Estimates, from a fitted model

For each compound: ML-estimated bandgap [eV]; ML-estimated temperature of fusion [K]; ML-estimated thermal conductivity [W/(m K)]
RbZn2BBr0.5Cl1.5O3: 6.11 1100 1.77
hexagonal Na0.98K0.02BaSb (P-62m): 1.03 1300 1.17
Ba3InSe3.6Te0.4Cl: 2.69 1500 0.62
P21/m Ba1.75Ca0.25NiNP: 0.55 1400 2.02
Zn0.16Mg0.84S: 4.55 1700 2.69
monoclinic Rb2InP2S7 (C2/m): 2.58 890 0.87
CsErCdSe3: 2.53 1400 0.83
Rb3Na(WO4)2: 5.57 1100 1.20
AsSCl: 2.69 440 1.61
LiMgNO4: 4.66 880 3.15
K5V4Se12Bi: 0.92 1000 0.58
RbNb3(SeO6)2: 3.46 1200 1.63
La2VZnO6: 1.06 2000 2.30
Ca2CrC2O6F3: 3.80 1200 2.10
LuB(SbS4)2: 1.99 970 1.26
F3I: 3.13 350 1.14
CsHgAsS2.9O0.1: 2.34 760 0.403
CsSn0.29Pb0.71I3: 1.43 790 0.256
Ge0.3O2Zr0.7: 5.36 2100 5.5
TlYSe2: 1.54 1500 1.19
Ba0.05Sr0.95ZnO2: 3.91 1900 2.45
In4Bi6Pd3S18: 1.08 1100 0.90
GaBiS3: 1.83 1100 0.99
Dy2Ti2S2Te5: 0.12 1400 0.91